Estimates for ideal, clean interfaces

Q: What does ML-r2SCAN+rVV10 give for the orthorhombic CaAg(001)/tetragonal ZnSnAs2(110) interface (remark: this method failed a lab check: work of separation)?
A: The work of separation is 1.65 J m-2.

Q: What does ML-r2SCAN+rVV10 give for the Fe(110)/LaGaO3(100) interface (remark: this method failed a lab check: a work of adhesion's change between two substrates)?
A: The work of separation is 1.83 J m-2.

Q: What does ML-r2SCAN+rVV10 give for the rutile RuO2(101)/hexagonal Sr(10-11) interface?
A: The work of separation is 2.9 J m-2.

Task: estimate the ML-r2SCAN+rVV10 result for the hexagonal CaIn2P2(0001)/CaFe2O4-type SrY2O4(001) interface.
Answer: work of separation 1.2 J m-2

Q: What does ML-r2SCAN+rVV10 give for the cubic Nb3Ge(111)/D03 LaMg3(100) interface?
A: The work of separation is 2.5 J m-2.

Task: estimate the ML-r2SCAN+rVV10 result for the cubic Nb3Pt(111)/trigonal MgBr2(0001) interface (remark: this method failed a lab check: work of separation).
Answer: work of separation 0.52 J m-2

Q: What does ML-r2SCAN+rVV10 give for the fcc Pd(111)/orthorhombic LaAsTe(100) interface (remark: this method failed a lab check: work of separation)?
A: The work of separation is 2.18 J m-2.

Q: What does ML-r2SCAN+rVV10 give for the tetragonal CuAu(110)/orthorhombic RuGa2(001) interface (remark: this method failed a lab check: work of separation)?
A: The work of separation is 2.92 J m-2.

Task: estimate the ML-r2SCAN+rVV10 result for the tetragonal TaAs(001)/hexagonal ScAl3C3(10-10) interface (remark: this method failed a lab check: work of separation).
Answer: work of separation 2.86 J m-2

Q: What does ML-r2SCAN+rVV10 give for the hexagonal Hf5Ge3(0001)/orthorhombic RuB2(100) interface?
A: The work of separation is 3.98 J m-2.

Q: What does ML-r2SCAN+rVV10 give for the hexagonal C(0001)/hexagonal PtSb(10-11) interface?
A: The work of separation is 0.43 J m-2.

Task: estimate the ML-r2SCAN+rVV10 result for Fm-3m Cu(111) on R-3m Sb(01-15).
Answer: work of separation 1.46 J m-2

Q: What does ML-r2SCAN+rVV10 give for the cubic CdSe(111)A/trigonal MgAl2C2(0001) interface?
A: The work of separation is 0.56 J m-2.

Task: estimate the ML-r2SCAN+rVV10 result for the rock-salt HgPo(110)/monoclinic Cu2GeS3(010) interface (remark: this method failed a lab check: work of separation).
Answer: work of separation 0.73 J m-2

Q: What does ML-r2SCAN+rVV10 give for the tetragonal Ta4N5(001)/tetragonal LiOH(001) interface (remark: this method failed a lab check: work of separation)?
A: The work of separation is 0.97 J m-2.

Task: estimate the ML-r2SCAN+rVV10 result for R-3m KHoS2(0001) on P-421m BaS3(100).
Answer: work of separation 0.51 J m-2

Task: estimate the ML-r2SCAN+rVV10 result for the bcc Li(110)/tetragonal SrGa4(101) interface.
Answer: work of separation 1.89 J m-2

Q: What does ML-r2SCAN+rVV10 give for C2/m AlWO4(20-1) on Pmmm KAuO2(010)?
A: The work of separation is 0.38 J m-2.

Q: What does ML-r2SCAN+rVV10 give for the β-W(100)/L12 HfIr3(100) interface?
A: The work of separation is 6.29 J m-2.

Task: estimate the ML-r2SCAN+rVV10 result for the tetragonal BaSrTi2O6(100) [perovskite (110)]/cubic Rb3AuO(110) interface.
Answer: work of separation 0.67 J m-2

Task: estimate the ML-r2SCAN+rVV10 result for the pyrite-type CuS2(110)/tetragonal BaTiO3(110) interface (remark: this method failed a lab check: work of separation).
Answer: work of separation 1.04 J m-2

Q: What does ML-r2SCAN+rVV10 give for Fm-3m Ni(100) on I-42d CdSnAs2(110) (remark: this method failed a lab check: work of separation)?
A: The work of separation is 2.46 J m-2.

Q: What does ML-r2SCAN+rVV10 give for the Cu(001)/HfSi(111) interface (remark: this method has passed no lab check, and failed one on pairs that react)?
A: The work of separation is 3.01 J m-2.

Q: What does ML-r2SCAN+rVV10 give for Fm-3m Ca(111) on P42/nmc Nb4O5(201)?
A: The work of separation is 1.82 J m-2.